* AuBa2CuPd2Se2 (P-1, #2): ML-DFT-r2SCAN estimated band gap 0.0 eV
* CaGa2Mg6 (P4/mmm, #123): ML-DFT-r2SCAN plasma frequency 5.7 eV
* KO2Tl (R-3m, #166), platinum in an interstitial position: ML-DFT-HSE06 (remark: further charges may be stable) transition level above valence band (+1/0) 2.0 eV
* N9Ta3Ti5 (C2/m, #12), neutral nitrogen vacancy, N-rich: ML-DFT-r2SCAN formation energy 2.4 eV
* Rb3Sc3Se8Ti (R-3m, #166): ML-r2SCAN+rVV10 shear modulus 24 GPa
* La2ZnPtO6 (P21/c), In on La's site: ML-r2SCAN with HSE06 band edges (remark: further charges may be stable) transition level above valence band (0/-1) 2.7 eV
* Rh2ScTi2 (P2_1/m, #11): ML-DFT-r2SCAN formation energy -0.7 eV/atom
* amorphous Al77H23 at 2.329 g/cm³: ML-DFT-r2SCAN (remark: a learned potential made the glass) static dielectric constant 16
* AlGe7Sc4 (I-4m2, #119), (001)-oriented surface: ML-DFT-PBEsol surface energy 1.1 J/m2
* La(111) on LaGaO3(120) (orthorhombic perovskite structure): ML-r2SCAN+rVV10 (remark: this method failed a lab check) work of separation 2.3 J/m²
* bilayer VBr2: ML-r2SCAN+rVV10 (remark: this method failed a lab check) work of separation 0.21 J/m²
* Ba24O32PrSr7 (R3m, #160), neutral oxygen vacancy, O-rich: ML-DFT-r2SCAN formation energy 6.2 eV
* CsSr6HfNb12AsO41 (P21/c): ML-DFT-r2SCAN estimated band gap 2.9 eV
* BaSrMo2O8 (C2/c), O vacancy: ML-DFT-HSE06 (remark: further charges may be stable) transition level above valence band (+1/0) 3.9 eV
* YbAlGa (P3m1): ML-DFT-r2SCAN formation energy -0.5 eV/atom
* 1L MoS2 contacted by RuO2 (110): ML-r2SCAN+rVV10 unrelaxed work of separation 0.4 J/m²
* ordered Ba0.5Sr0.5Se0.5S0.5 (R3m, #160), temperature: 300: ML-DFT-r2SCAN mean lattice thermal conductivity with one isotope of each element at 300 K by the Boltzmann equation in r2SCAN 5 W/(m K)
* CaZn4B (P6/mmm): ML-DFT-r2SCAN plasma frequency 5.4 eV
* F6NiSi (R-3, #148): ML-DFT-r2SCAN electronic permittivity 2.2
* Cd2MgO9Zn6 (Ibca, #73): ML-DFT-r2SCAN shear modulus 62 GPa
* perovskite GdO3V: ML-PBEsol+U static dielectric constant 20
* GeTe2 (Pa-3): ML-r2SCAN+rVV10 bulk modulus 39 GPa
* AsTe2Y (C2/m, #12): ML-r2SCAN+rVV10 bulk modulus 29 GPa
* Au2ErO4 (C2/c, #15): ML-DFT-HSE06 (remark: 4f levels left out) estimated band gap 1.8 eV
* NaTe (P6_3/mmc, #194): ML-DFT-r2SCAN phonon-limited resistivity at 300 K 46 μΩ cm
* 1L MoSe2 contacted by Pd (100): ML-r2SCAN+rVV10 with HSE06 band edges (remark: this method failed a lab check) electron barrier 1.0 eV
* Si1−xGex (x = 0.09375)/Ge1−xSnx (x = 0.09375) interface on Si0.625Ge0.375(110): ML-HSE06 + SOC (remark: this method failed a lab check) hole barrier from the first layer into the second -1.0 eV
* Pd9Ti2Y (P4/mmm, #123), (104)-oriented surface: ML-DFT-r2SCAN work function 4.5 eV
* K14O9Se2 (P-3, #147), oxygen vacancy: ML-r2SCAN with HSE06 band edges (remark: further charges may be stable) transition level above valence band (+1/0) 1.1 eV
* BCs2GaSe4 (C2/c, #15), (10-1)-oriented surface: ML-DFT-r2SCAN surface energy 0.1 J/m2
* P-3m1 Ag2F (10-10)/P4mm BaTiO3 (100) Schottky contact: ML-r2SCAN+rVV10 with HSE06 band edges (remark: this method failed a lab check) electron barrier 0.9 eV
* As2N2NiO11Ti (P3, #143): ML-PBE0 (remark: without LO-TO splitting) highest zone-center phonon frequency 1426 cm-1